Surrogate-model predictions for real and hypothetical materials (not simulated directly):

With ML-r2SCAN, we obtain for glassy W₄₃Hf₁₀B₄₇ (at.%) (remark: a learned potential made the glass; the modulus is about 15% above a fully relaxed glass's) a Young's modulus of 289 GPa.
With ML-r2SCAN+rVV10, we obtain for glassy (Nb₂O₅)₀.₆₈(La₂O₃)₀.₂₁(Y₂O₃)₀.₁₁ (remark: a learned potential made the glass) a Young's modulus of 77 GPa.
With ML-r2SCAN+rVV10, we obtain for glassy (B₂O₃)₀.₃₉₃(Al₂O₃)₀.₂₄₆(SiO₂)₀.₃₆₁ (remark: a learned potential made the glass) a Young's modulus of 54 GPa.
With ML-r2SCAN+rVV10, we obtain for glassy Al₇₄H₂₆ (at.%, 2.286 g/cm3) (remark: a learned potential made the glass) a Young's modulus of 101 GPa.